Estimated by a model fitted to DFT

ML-r2SCAN+rVV10 gives tetragonal NbTe4 (111)/hexagonal PbI2 (0001) (remark: this method failed a lab check: work of separation) an ideal work of separation of 0.21 J/m^2.

ML-r2SCAN+rVV10 predicts that the CuZn (110)/K-terminated cubic perovskite-structured KMgF3 (001) interface (remark: this method failed a lab check: a work of adhesion's change between two substrates) has an ideal work of separation of 0.28 J/m^2.

ML-r2SCAN+rVV10 gives face-centered cubic Al (110)/tetragonal TaO2 (101) an ideal work of separation of 1.76 J/m^2.

ML-r2SCAN+rVV10 predicts that FeB-type TiB (101)/monoclinic As2S3 (010) (remark: this method failed a lab check: work of separation) has an ideal work of separation of 3.77 J/m^2.

ML-r2SCAN+rVV10 predicts that cubic Mo3Ga (110)/half-Heusler TaRuSb (110) (remark: this method failed a lab check: work of separation) has an ideal work of separation of 3.8 J/m^2.

ML-r2SCAN+rVV10 gives bct In (110)/rhombohedral PtTe (0001) an ideal work of separation of 0.75 J/m^2.

ML-r2SCAN+rVV10 gives tetragonal Ir3Si (001)/cubic ZnSe (110) (remark: this method failed a lab check: work of separation) an ideal work of separation of 1.85 J/m^2.

ML-r2SCAN+rVV10 gives tetragonal Ta3B2 (100)/γ-Ni (110) an ideal work of separation of 4.42 J/m^2.